| formula | space group | system | functional | remark | result |
|---|---|---|---|---|---|
| MgF₂ (110)–Al₃Sc (111) interface | - | - | ML-r²SCAN+rVV10 with HSE06 band edges | - | electron barrier 2.39 eV |
| Al1 Ga1 S2 Se1 | Cmc2₁ | - | ML-HSE06+D3 | - | predicted band gap 3.04 eV |
| Ag2 F5 Y1 | Pnma | - | ML-r2SCAN | - | hole mass 9.2 m_e |
| O6 Rh1 Y3 | C2/c | - | ML-r²SCAN+rVV10 | - | shear modulus 60 GPa |
| Cd0.75Mg0.25S/ZnSe0.5Te0.5 on InP(001) | - | - | ML-HSE06 + SOC | this method failed a lab check | hole barrier from the first layer into the second -1.27 eV |
| (013)-oriented Co1 Mn4 Pd3 surface | Amm2 | - | ML-r2SCAN | - | surface energy 1.69 J/m² |
| melt-quenched amorphous Zn₀.₅₃Ge₀.₂₇Y₀.₁₂Sn₀.₀₈O₁.₄₁ | - | - | ML-r2SCAN | a learned potential made the glass | static dielectric constant 12.7 |
| ScNi₅/CdTe (001) Schottky contact | - | - | ML-r2SCAN | - | interface energy 0.47 J/m² |
| interface of In₀.₃₁₂₅Ga₀.₆₈₇₅As₀.₃₁₂₅Sb₀.₆₈₇₅ with InₓGa₁₋ₓAs (x = 0.9375) on a (001) In₀.₁₂₅Ga₀.₈₇₅As substrate | - | - | ML-HSE06 + SOC | this method failed a lab check | electron barrier from the first layer into the second -0.63 eV |
| Si3 Ti5 | P6₃/mcm | - | ML-r2SCAN | - | mean linear thermal expansion at 300 K 7.6 ppm/K |
| melt-quenched amorphous Hf₀.₇₈Al₀.₁₂Ti₀.₁O₁.₉₄ | - | - | ML-r²SCAN+rVV10 | a learned potential made the glass | formation energy -3.64 eV/atom |
| TiAl(101) on BeO(10−10) (wurtzite structure) | - | - | ML-r²SCAN+rVV10 | this method failed a lab check | work of separation 0.81 J/m² |
| (102̄)-oriented Ge2 Te3 surface | C2/m | - | ML-r2SCAN | - | ionization energy 5.32 eV |
| amorphous Nb2O5 on GaSb | - | - | ML-r²SCAN with hybrid band edges | a learned potential made the glass; this method failed a lab check | electron barrier 0.67 eV |
| Ca1 N1 O1 Sc1 | Pca2₁ | Sc monovacancy (VSc) | ML-HSE06 | further charges may be stable | transition level above valence band (+1/0) 1.25 eV |
| Ba2 S3 Se3 Si1 Zr1 | P1̄ | at 300 kelvin | ML-r²SCAN+rVV10 | - | isotopically pure lattice thermal conductivity 1.03 W/(m K) |
| β-Al0.5Ga1.5O3/β-Al1.5In0.5O3 on β-Al1.25In0.5Ga0.25O3(001) | - | - | an ML model of a dielectric-dependent hybrid + SOC | this method failed a lab check | hole barrier from the first layer into the second 0.33 eV |
| P2/c InNbO4(110) on P-1 Te3SeO8(001) | - | - | ML-r²SCAN+rVV10 | this method failed a lab check | work of separation 0.61 J/m² |
| InSe (0001) (P6₃/mmc) on a cubic ZrB₁₂ (111) substrate | - | - | ML-r²SCAN+rVV10 | this method failed a lab check | work of separation 0.61 J/m² |
| Nb | - | Fe as a dilute alloying solute | ML-r2SCAN | - | heat of solution from its element 0.38 eV |
| Pd (111)/1L SnS₂ contact | - | - | ML-r²SCAN+rVV10 | - | unrelaxed work of separation 1.82 J/m² |
| tetragonal SrO₂ (001) on a triclinic HfZrO₄ (001) [baddeleyite (001)] substrate, coincidence cell 2 | - | - | ML-r²SCAN+rVV10 with HSE06 band edges | - | valence offset (film less substrate) 0.65 eV |
| (011)-oriented As2 Cd1 In1 K1 surface | Pnma | - | ML-r²SCAN+rVV10 | - | surface energy 0.56 J/m² |
| Ba5Sr2Zn2Ni10Ge10 | P-1 | - | ML-r²SCAN+rVV10 | - | predicted band gap 0.00 eV |
| Rh₂Si/ZnS (110) Schottky contact | - | - | ML-r2SCAN | - | interface energy 1.37 J/m² |
| As2 Mo1 O15 Ta2 Ti1 | P2/c | - | ML-r²SCAN+D4 | - | predicted band gap 2.78 eV |
| Cu1 Ga1 Ni2 Sc4 | R3̄m | Ni–Ga antisite pair, charge: 0 | ML-r2SCAN | - | energy to exchange two nearby atoms -0.02 eV |
| ThHf2N3 | P-3m1 | - | ML-r2SCAN | - | shear modulus 148 GPa |
| Y2Sn3N6 | C2/m | - | ML-r2SCAN | - | predicted band gap 1.86 eV |
| Sr2Hf3Ti4Cd6O22 | R3 | interstitial H | ML-HSE06 | further charges may be stable | transition level above valence band (+1/0) 3.83 eV |
| Ga5 Li1 P1 | P4/mmm | - | ML-r2SCAN | - | predicted band gap 0.00 eV |
| (101)-oriented Fe1 O8 Pa1 Si2 surface | I4̄m2 | from the bulk band edges | ML-r²SCAN+U | - | ionization energy 7.71 eV |